Al₂FeCa (Cmcm) / ML-DFT-r2SCAN / ΔHf: -0.15 eV/atom
Au5Zn5Al (R3m) / ML-DFT-r2SCAN / ΔHf: -0.21 eV/atom
Ba₄Si₂NiAsSe₁₃ (Cm) / ML-HSE06+D3 / ΔHf: -1.16 eV/atom
Cs₇AsS₂ (Pnma) / ML-HSE06+D3 / ΔHf: -0.86 eV/atom
GaRu₂P (P4/mmm) / ML-DFT-r2SCAN / ΔHf: -0.42 eV/atom
GaIr₅Ta₄ (C2/m) / ML-DFT-r2SCAN / ΔHf: -0.58 eV/atom
Cu₂SbPO₇ (Cm) / ML-r2SCAN+U / ΔHf: -1.57 eV/atom
CaK₂B₂P₂O₈F₄ (P3) / ML-DFT-r2SCAN / ΔHf: -2.90 eV/atom